Machine-learning estimates, not calculations

[ML-estimated HSE06] wurtzite AlN, Be on Al's site next to C on Al's site: reaction energy gain for Be_Al(-1) + C_Al(-1) → Be_Al–C_Al(-2) = 0 eV
[surrogate HSE06] wurtzite ZnO (space group P63mc), nearest-neighbour pair of the Na_i defect and substitutional Mo on the Zn site: binding energy of the complex formed via Mo_Zn(+2) + Na_i(+1) → Mo_Zn–Na_i(+3) = -0.95 eV
[ML-estimated HSE06] α-quartz SiO2, Cu interstitial, q = +2: rate-limiting migration barrier = 0.12 eV
[ML-estimated r2SCAN] LiTaO3 (space group R3c), Cd migration by the interstitial mechanism, rhombohedral, charge +2: rate-limiting migration barrier = 1.61 eV